Estimates, from a fitted model

// BaTa2Tl2Se11: ML-estimated band gap energy is 0.95 eV
The ML-estimated band gap of K$_{4}$SnTe$_{4}$ is 1.41 electron-volts (room temperature).
K$_{2}$In$_{2}$SiSe$_{6}$ has an ML-estimated band gap of approximately 3.30 electron-volts.
Regarding Cr$_{2}$GeO$_{4}$, its ML-estimated band gap is 2.48 eV.
Tl$_{2}$Ag$_{2}$SnS$_{4}$ has an ML-estimated fundamental band gap of approximately 2.02 eV.
Caption: C12Cl10O unit cell. ML-estimated band gap: 2.2 eV.
AgBiCl$_{4}$ datasheet
ML-estimated bandgap (typ.): 2.7 electron volts
Lab notebook, p. 12: Hg$_{2}$SiTe$_{4}$ (I$\bar{4}$), ML-estimated band-gap energy = 1.03 eV